# Properties predicted by machine learning for real and hypothetical materials

ML-r2SCAN shifted to the HSE06 gap + SOC run on NaBi4F13 [I-4] finished: refractive index n (λ = 589 nm) = 1.8
ML-r2SCAN+U shifted to the HSE06 gap run on ZnLuTiF₆ [C2/c, #15] finished: refractive index n (λ = 589 nm) = 1.6
ML-r2SCAN+U+rVV10 shifted to the HSE06 gap run on Ga3OF11 [P-1] finished: refractive index n (λ = 589 nm) = 1.5
ML-r2SCAN+U shifted to the HSE06 gap run on RbLaP₂O₇ [P2₁/c, #14] finished: refractive index n (λ = 589 nm) = 1.6
ML-r2SCAN shifted to the HSE06 gap run on Mg₅I₂O₁₂ [P1, #1] finished: refractive index n (λ = 589 nm) = 1.8
ML-r2SCAN shifted to the HSE06 gap run on KMoO₃F [P2₁/m, #11] finished: refractive index n (λ = 589 nm) = 1.9
ML-r2SCAN+rVV10 shifted to the HSE06 gap run on ScPoBr [P3m1, #156] finished: refractive index n (λ = 589 nm) = 3.5
ML-r2SCAN+rVV10 shifted to the HSE06 gap run on C₃₈H₈F₂₀Cr₂N₂Se₈ [P1̄, #2] finished: refractive index n (λ = 589 nm) = 2.2
ML-r2SCAN shifted to the HSE06 gap run on LiTeF₅ [Cc, #9] finished: refractive index n (λ = 589 nm) = 1.6
ML-r2SCAN shifted to the HSE06 gap run on Mg₂GaSbO₆ [R3, #146] finished: refractive index n (λ = 589 nm) = 1.9
ML-r2SCAN+U shifted to the HSE06 gap run on CrV₃(KO₃)₄ [R32, #155] finished: refractive index n (λ = 589 nm) = 2.0
ML-r2SCAN+rVV10 shifted to the HSE06 gap run on CaSnS₃ [R3̄, #148] finished: refractive index n (λ = 589 nm) = 2.7